Machine-learning estimates for materials that may not exist:

ML-r²SCAN predicts that a neutral Fe vacancy (V(Fe)) in Fe2Nb (P6222) (Fe-rich limit) has a formation energy of 2.13 eV.
ML-r2SCAN+U predicts that a neutral O vacancy (V(O)) in CoO6Sr2Te (C2/m) (O-rich limit) has a formation energy of 3.65 eV.
ML-r²SCAN gives a neutral N vacancy in ZrHf3N4 (Pm-3m) (N-rich) a formation energy of 3.12 eV.
ML-r²SCAN gives a neutral N vacancy (V(N)) in MnN3Th2 (Immm) (N-rich limit) a formation energy of 2.90 eV.
ML-r²SCAN predicts that a neutral N vacancy (V(N)) in Lu3MgN5Zr (Cm) (N-rich limit) has a formation energy of 3.38 eV.
ML-r²SCAN gives a neutral O vacancy (V(O)) in O9Sb2Sr3Zn (P63/mmc) (O-rich limit) a formation energy of 3.44 eV.
ML-r²SCAN gives a neutral vanadium vacancy (Vac(V)) in AlO9V3 (P21/c) (V-rich limit) a formation energy of 11.23 eV.
ML-r²SCAN predicts that a neutral B vacancy in Y4B3 (P2/c) (B-rich) has a formation energy of 1.80 eV.